Ba3GaAs3 (space group Cmce, no. 64) was studied in ML-r2SCAN meta-GGA, where its static dielectric constant equals 21. BCAO (space group P-1, no. 2) was studied in ML-r²SCAN+U and HSE06, where its static dielectric constant equals 9. BaHfWO6 (space group P312) was studied in ML-r2SCAN meta-GGA, where its static dielectric constant equals 19. Within ML-r2SCAN meta-GGA, Cs2AlTi2BO8 (space group Pna21) is found to have a static dielectric constant of 9.